Co₇Cu₈Ag₈Ge₈Pt in F4̄3m | ML-r2SCAN | reflectance at a wavelength of 650 nm: 60.0 %
Sr₂Zn₆Ag₃ in P6̄2m | ML-r2SCAN | reflectance at a wavelength of 650 nm: 76.9 %